Estimates, from a fitted model

For each compound: ML-estimated band-gap energy [eV]; ML-estimated hardness [gigapascals]; ML-estimated Debye θ [K]; ML-estimated atomic volume [Å³]; ML-estimated low-frequency dielectric constant
Rb₁.₀₀₁Sr₀.₉₉₈Ce₀.₀₀₁PO₄ is 7.50 2.9 370 14.90 9.7
SiSe₁.₅S₀.₅ is 2.29 1.4 160 27.5 5.9
Na₈SiHg₅Br₂O₁₀ is 2.75 1.9 227 16.67 8.7
Pr₀.₉₅Nd₀.₀₅FeO₃ is 2.05 8 472 11.99 27.7
RbNbAl₃F₁₅ is 6.78 4.1 398 13.61 5.1
BiI₀.₉Cl₀.₁O is 1.73 1.3 149 24.0 39.0
AgHgPSe4 is 1.73 1.6 165 24.7 14.4
NbSe₀.₀₈₉O₀.₈₀₁N is 1.88 13 553 11.23 29.7
K₃Ga₆ClO₁₀ (R3m) is 4.73 4.6 366 15.84 7.8
Na₂Si₂HgSe₆ is 2.41 1.5 170 26.3 10.8
KCd4Ga5S12 is 2.94 2.6 244 23.4 9.5
Ag₃SBr₀.₇₅I₀.₂₅ is 1.06 0.54 140 22.4 15.3
Na2CdSnO4 is 3.47 3.7 430 12.38 10.9
Cs0.9Rb0.1Pb2Br5 is 3.60 0.34 112 33.8 22.1
FeAg₂GeS₄ is 1.91 2.3 244 21.2 9.7
Ga3SbAs2 is 0.88 5.7 312 24.5 14.3
CaBaMgTeO₆ is 4.16 9 501 12.77 13.7
TlCd₃As₂I₃ is 1.78 1.2 134 31.5 14.9
La₂O₂.₃₄Se₀.₆₆ is 3.73 5.0 334 19.12 17.9
RbIn₃Se₅ is 2.09 1.5 157 30.9 10.3
Ca₂V₂Ga₂GeSe₁₀ is 1.19 3.5 228 23.8 16.1
CaAg₂GeS₄ (I4̄2m) is 1.89 1.9 209 21.7 11.8
Rh₂Se₃ is 0.53 5.2 302 17.83 24.7
Ba₂TmTaO₆ is 4.47 9 430 14.86 31.5
Bi₃Te₂Br₃O₉ is 2.56 2.4 227 17.42 25.1
Ba₃CdGe₂O₈ is 4.31 4.6 330 15.85 14.1
Ag2SnRh2S6 is 1.08 2.5 233 19.21 15.4
LiCl₀.₈₅Br₀.₁₅ is 8.39 0.36 370 17.86 11.5
Be₂Fe₂Se₂O₃ is 1.21 4.8 356 13.92 12.2
C0.8N0.2 is 3.22 23 639 10.00 4.09
Mg₂InAgTe₄ is 1.69 1.3 176 32.6 8.9
Cu₁.₈₁Ni₀.₁₉O is 2.41 2.6 203 12.50 7.8